- In0.1875Ga0.8125As0.25Sb0.75/HgxCd1−xSe (x = 0.25) heterojunction, (001) orientation, at the in-plane lattice constant of GaSb: ML-HSE06 + spin-orbit coupling (remark: this method failed a lab check) conduction band offset ΔEc (positive if lower in the first layer) -0.51 eV
- Ca4 In1 Sn3 (C2/c, #15): ML-r2SCAN heat of formation -0.70 eV atom⁻¹
- TlInS2 (I4cm): ML-r2SCAN (remark: without LO-TO splitting) ω_max(Γ) 324 1/cm
- ordered CdTe0.875Se0.125 (F-43m, #216), As substituting for Se (As(Se)), at the chemical potential limit most favorable to the defect: ML-r2SCAN+rVV10 with HSE06 band edges (remark: further charges may be stable) formation energy (EF = Eg/2) 0.44 eV
- Ag1 Ga2 Pb2 Rh2 Sc8 V1 (Pm, #6): ML-r2SCAN shear modulus of elasticity 38.5 GPa
- Au1 Cu1 Nd1 (Pnma, #62): ML-PBEsol compression modulus 95 GPa
- Cs1 Ni1 Te3 U1 (Cmcm, #63): ML-r2SCAN+rVV10 heat of formation -0.94 eV atom⁻¹
- Be2 C1 Gd1 Ge1 (Cmcm, #63), (112) slab: ML-r2SCAN Ead of H using r²SCAN -0.91 eV